- amorphous Ge34As25Te24Se17: an ML model of a learned potential ρ_mass 4.91 g/cm3
- C14H18O2 (P2_1, No. 4), chlorine atom occupying an oxygen lattice site: ML-HSE06 hybrid DFT (remark: further charges may be stable) trap level E_t − E_v (+/0) 1.73 eV
- Y0.7Ge0.3O1.2Nb0.3/Ge stack: ML-r2SCAN with hybrid band edges (remark: a learned potential made the glass; this method failed a lab check) conduction band offset (Y0.7Ge0.3O1.2Nb0.3 relative to Ge) 1.85 eV
- C12H16NiO2S8 (P-1, No. 2): ML-r2SCAN+rVV10 m_h* 3.04 m₀
- orthorhombic PbCl2(101) deposited on chalcopyrite CuAlTe2(110): ML-r2SCAN+rVV10 with HSE06 band edges ΔE_v (PbCl2 relative to CuAlTe2) -3.01 eV
- Na2Tl4ZnMoF12 (I41/a): ML-r2SCAN+U effective mass of electrons 2.18 m₀
- Li5Mn5Zn2Ge2 (R-3m, No. 166): ML-r2SCAN+rVV10 plasma frequency 2.24 eV
- Si0.63La0.29Al0.08O1.084N0.487 glass: ML-r2SCAN+rVV10 (remark: a learned potential made the glass) formation energy -2.63 eV atom⁻¹
- LaYGa6 (P-1): ML-r2SCAN meta-GGA bulk resistivity at room temperature 38.2 μΩ cm
- K6Na3GaSb4 (P63/mmc), (11-20) surface, from the bulk band edges: ML-r2SCAN+rVV10 valence band maximum below the vacuum level 2.53 eV
- Y8Ti2BeN6 (P-62c, No. 190): ML-r2SCAN meta-GGA shear modulus 68 GPa
- (1 1 6)-oriented SrLa4Ta2Te3N6 surface (I4/mmm, No. 139), from the bulk band edges: ML-r2SCAN meta-GGA valence band maximum below the vacuum level 3.85 eV